A fitted model's guesses for real and hypothetical materials.

With an ML model of a learned potential, we obtain for melt-quenched amorphous Ga12As20Se68 a mass per unit volume of 4.35 g cm⁻³. With an ML model of a learned potential, we obtain for melt-quenched amorphous As20Ga10Ge5S65 a mass per unit volume of 2.89 g cm⁻³.